Rough figures, taken from calculations and perturbed at random.

In this work, the binding energy of the complex for n-type limit, E_F = E_c (isolated defects minus complex) for a complex of an yttrium-for-aluminum substitution and a carbon-for-oxygen substitution (Y_Al–C_O) in sapphire (aluminum oxide) (remark: C_O–Y_Al(-2) has rearranged away from the named sites) at the approximate HSE level is 0.89 eV.
With approximate HSE, the binding energy of the complex for (Ge_Al-Y_Al)^{2-} formed from Ge_Al^{-} + Y_Al^{0} + e⁻ (isolated defects minus complex) for a complex of an yttrium-for-aluminum substitution and a germanium-for-aluminum substitution (Y_Al–Ge_Al) in AlN (aluminum nitride) (remark: the host may rearrange around Ge_Al–Y_Al(-2); some electrons of Ge_Al–Y_Al(-2) may be the host's own; a lower state of Ge_Al–Y_Al(-2) may be missing) is 0.47 eV.
In the approximate HSE description of Ge on C's site next to O on C's site in C (Fd-3m), the binding energy of the complex for E_F = E_v + E_g/2 (isolated defects minus complex) is 1.95 eV.
The approximate r²SCAN number for the binding energy of the complex for (La_Hf-Lu_Hf)^{2-} formed from La_Hf^{-} + Lu_Hf^{-} (isolated defects minus complex) of a complex of a lutetium-for-hafnium substitution and a lanthanum-for-hafnium substitution (Lu_Hf–La_Hf) in monoclinic hafnia is about -0.54 eV.
If you need the binding energy of the complex for (Nb_Sn-Zn_Sn)^{0} formed from Nb_Sn^{+} + Zn_Sn^{-} (isolated defects minus complex) for a complex of a zinc-for-tin substitution and a niobium-for-tin substitution (Zn_Sn–Nb_Sn) in rutile stannic oxide, approximate HSE gives 0.9 eV.
We consider a complex of a germanium-for-silicon substitution and a carbon-for-silicon substitution (Ge_Si–C_Si) in beta-silicon nitride (No. 176), for which the approximate PBE0 binding energy of the complex for (C_Si-Ge_Si)^{2-} formed from C_Si^{2-} + Ge_Si^{0} (isolated defects minus complex) is about 0.36 eV.
Approximate r²SCAN binding energy of the complex for (C_Al-La_Al)^{-} formed from C_Al^{-} + La_Al^{0} (isolated defects minus complex) for C on Al's site next to La on Al's site in α-Al2O3 (R-3c): 0.92 eV.
With the approximate HSE functional, the binding energy of the complex for (F_O-Y_La)^{+} formed from F_O^{+} + Y_La^{0} (isolated defects minus complex) for a complex of an yttrium-for-lanthanum substitution and a fluorine-for-oxygen substitution (Y_La–F_O) in hexagonal lanthana (No. 164) works out to -0.03 eV.
Turning to Y on Ge's site next to a vacancy of O in α-quartz GeO2 (P3121) (remark: Y_Ge can rearrange into a lower defect), the approximate HSE binding energy of the complex for E_F = E_v + E_g/2 (isolated defects minus complex) amounts to about 2.3 eV.
The table lists the approximate HSE binding energy of the complex for p-type limit, E_F = E_v (isolated defects minus complex) for Ga on Sn's site next to In on Sn's site in rutile SnO2 (P42/mnm) (remark: the host may rearrange around Ga_Sn–In_Sn(0)) as -0.09 eV.
The entry for a complex of an aluminum-for-hafnium substitution and an aluminum-for-hafnium substitution (Al_Hf–Al_Hf) in polar orthorhombic hafnia (No. 29) (remark: the host may rearrange around Al_Hf–Al_Hf(0); the host may rearrange around Al_Hf(+1)) records the approximate HSE binding energy of the complex for Fermi level at the host's own trapped hole's level (isolated defects minus complex) as 1.06 eV.
The approximate HSE result for the binding energy of the complex for n-type limit, E_F = E_c (isolated defects minus complex) of a complex of a zinc-for-tin substitution and a zinc-for-tin substitution (Zn_Sn–Zn_Sn) in tetragonal rutile stannic oxide (remark: Zn_Sn–Zn_Sn(-4) may not be converged) is -1.59 eV.
